compound	space group	method	elastic constant (C44) [GPa]
Pd5Cu4	I4/mmm	ML-r2SCAN meta-GGA	91
Ag2HgSnTe3S	Cm	ML-r²SCAN+rVV10	17
Pt7Ge	Cm	ML-r2SCAN meta-GGA	48
KNa2BO3	Pmmn	ML-r2SCAN meta-GGA	13
ScZrAs	P-62m	ML-r2SCAN meta-GGA	84
Y3P3Ru10	I4/mcm	ML-r2SCAN meta-GGA	85
CaAgSb	P-6m2	ML-r²SCAN+rVV10 and r²SCAN	25
Zr3Al4Ga4Co5Ni2Rh	I4/m	ML-r2SCAN meta-GGA	102
Ti3Co2Sn3	P-62m	ML-r2SCAN meta-GGA	72
Ta10VBi4O19	Pmm2	ML-r2SCAN meta-GGA	43
ZrWMoO7	P-1	ML-r2SCAN meta-GGA	96
Sr2Pd4InGe3	P-4m2	ML-r2SCAN meta-GGA	34
Mg2CdBeS4	I-42m	ML-r²SCAN+rVV10 and r²SCAN	36
Nb3Mg2N	P4132	ML-r2SCAN meta-GGA	97
Cu6AuFe	P-6m2	ML-r2SCAN meta-GGA	40
TbAgSn	P63mc	ML-r2SCAN meta-GGA	55
NiScSe	I-4	ML-r2SCAN meta-GGA	43
Ta2Ga2NiRu3	I-4m2	ML-r2SCAN meta-GGA	118
YMgB4Sb5S4	P-1	ML-r²SCAN+rVV10	26
C22H20Mn2V4O12P2	P-1	ML-r²SCAN+rVV10	9
Hf6PtAu	Pm-3	ML-r2SCAN meta-GGA	42
Zr2ScSe	Amm2	ML-r²SCAN+rVV10	49
La2ScIn2P3Pd	P3m1	ML-r2SCAN meta-GGA	39
PrZrRu	P-62m	ML-r2SCAN meta-GGA	21